Machine-learning estimates, not calculations

surrogate r2SCAN+rVV10 gives OsSb₂(110) with a NdRhO₃(100) overlayer an ideal work of separation of 1.44 J m-2.

surrogate r2SCAN+rVV10 gives Ni₃S₂(011̄2) with a TiAlN₂(110) [rock salt (100)] overlayer an ideal work of separation of 2 J m-2.

surrogate r2SCAN+rVV10 predicts that Al₃Sc(111) in contact with CaWO₄(112) (remark: this method failed a lab check: a work of adhesion's change between two substrates) has an ideal work of separation of 0.87 J m-2.

surrogate r2SCAN+rVV10 gives Fm-3m Th(100) on Im-3m Mo(100) an ideal work of separation of 3.87 J m-2.

surrogate r2SCAN+rVV10 gives MgAl₂Se₄(0001) with a BAs(111)A overlayer an ideal work of separation of 0.27 J m-2.

surrogate r2SCAN+rVV10 predicts that I4/mmm HfH2(112) on P63/mmc Zr2InN(10-10) has an ideal work of separation of 1.37 J m-2.

surrogate r2SCAN+rVV10 predicts that Pd₁₃Te₃(111) with a MgAu(111) overlayer has an ideal work of separation of 3.26 J m-2.

surrogate r2SCAN+rVV10 predicts that Pnnm Pd2B(101) on Pnma LaFeO3(100) (remark: this method failed a lab check: work of separation) has an ideal work of separation of 1.12 J m-2.

surrogate r2SCAN+rVV10 gives Pd(111) in contact with Pd₂Si(101̄1) (remark: this method has passed no lab check, and failed one on pairs that react) an ideal work of separation of 3.29 J m-2.

surrogate r2SCAN+rVV10 gives P4/nmm HfSiS(001) on Pm-3m BaSnO3(100) (remark: this method failed a lab check: work of separation) an ideal work of separation of 0.94 J m-2.

surrogate r2SCAN+rVV10 gives Y₂SiO₅(111̄) with a Pt(111) overlayer (remark: this method failed a lab check: work of separation) an ideal work of separation of 1.25 J m-2.

surrogate r2SCAN+rVV10 predicts that Fd-3m YRh2(111) on Im-3m Mo(111) has an ideal work of separation of 3.73 J m-2.

surrogate r2SCAN+rVV10 gives Ni₃Sn₄(201̄) with a CaAg(001) overlayer an ideal work of separation of 1.93 J m-2.

surrogate r2SCAN+rVV10 gives P63/mmc ZrNi3(10-10) on Fm-3m Au(111) an ideal work of separation of 3.33 J m-2.

surrogate r2SCAN+rVV10 gives MgO(100) with a NbB₂(101̄1) overlayer (remark: this method failed a lab check: work of separation) an ideal work of separation of 0.86 J m-2.

surrogate r2SCAN+rVV10 gives body-centered cubic W(100) with an Ag₃Sn(100) overlayer an ideal work of separation of 3.34 J m-2.

surrogate r2SCAN+rVV10 predicts that R-3c IrF3(0001) on P21 Te2O5(001) has an ideal work of separation of 0.86 J m-2.

surrogate r2SCAN+rVV10 gives UO₃(110) with a hexagonal Co(101̄0) overlayer (remark: this method failed a lab check: work of separation) an ideal work of separation of 1.88 J m-2.

surrogate r2SCAN+rVV10 gives P4/mmm MnPd(101) on I4/mmm TiAl3(112) an ideal work of separation of 3.22 J m-2.

surrogate r2SCAN+rVV10 gives Pb(111) in contact with WO₃(010) (remark: this method failed a lab check: a work of adhesion's change between two substrates) an ideal work of separation of 0.47 J m-2.

surrogate r2SCAN+rVV10 predicts that InAs(100) with a Ti(0001) overlayer (remark: this method failed a lab check: work of separation) has an ideal work of separation of 2.87 J m-2.

surrogate r2SCAN+rVV10 predicts that Cmcm HfGe2(001) on I-42d AgAlTe2(110) (remark: this method failed a lab check: work of separation) has an ideal work of separation of 0.83 J m-2.

surrogate r2SCAN+rVV10 gives SrZn₂As₂(0001) with a Cu(111) overlayer (remark: this method failed a lab check: work of separation) an ideal work of separation of 1.58 J m-2.

surrogate r2SCAN+rVV10 predicts that B₁₃C₂(0001) with a ZrIr₃(111) overlayer has an ideal work of separation of 5.73 J m-2.

surrogate r2SCAN+rVV10 gives Ba₃Nb₂O₈(011̄2) with a Mg(101̄0) overlayer (remark: this method failed a lab check: work of separation) an ideal work of separation of 0.68 J m-2.

surrogate r2SCAN+rVV10 gives YPtSb(110) with a RhSi(110) overlayer (remark: this method failed a lab check: work of separation) an ideal work of separation of 2.48 J m-2.

surrogate r2SCAN+rVV10 predicts that tetragonal YSi₂(103) with a ZrMo₂(111) overlayer has an ideal work of separation of 3.99 J m-2.

surrogate r2SCAN+rVV10 predicts that Pm-3m FeCo(110) on C2/m Ni3Sn4(001) has an ideal work of separation of 3.07 J m-2.

surrogate r2SCAN+rVV10 predicts that Cr(100) with a Ta(110) overlayer has an ideal work of separation of 3.55 J m-2.

surrogate r2SCAN+rVV10 gives PbF₂(111) with a ScRh₃(111) overlayer (remark: this method failed a lab check: work of separation) an ideal work of separation of 1.29 J m-2.

surrogate r2SCAN+rVV10 predicts that Hf₅Si₃(101̄0) with a Dy(0001) overlayer has an ideal work of separation of 3.03 J m-2.

surrogate r2SCAN+rVV10 predicts that AgScO₂(011̄2) with an Y₂C(0001) overlayer (remark: this method failed a lab check: work of separation) has an ideal work of separation of 3.03 J m-2.